According to ML-r²SCAN, Be7Ge (Pmm2) has an elastic stiffness constant C44 of 76.5 GPa. At the ML-r²SCAN level, HfY4As5 (I4/m) shows a ħω_p (max) of 3.64 eV. At the ML-r²SCAN level, Sr4Y3Nb9Cu16 (Pmmm) shows a position of the lowest plasmon resonance of 13.3 eV. According to ML-r²SCAN, Tl2B2TeO5 (C2) has an elastic stiffness constant C33 of 40 GPa. According to ML-r²SCAN, BaPt6Sb4 (P-6m2) has an absorption cross section per unit volume of a small sphere in water from 700 to 1350 nm of 6.23 μm²/μm³. According to ML-r²SCAN, GaCuCoSr (R3m) has an elastic stiffness constant C12 of 56 GPa. At the ML-r2SCAN+rVV10 level, Ba2GeSe2S2 (Ama2) shows a maximum ω_LO(Γ) of 378 cm^-1. At the ML-r²SCAN level, La7H2O7F5 (C2/m) shows a net magnetization of 0.000 μ_B/atom.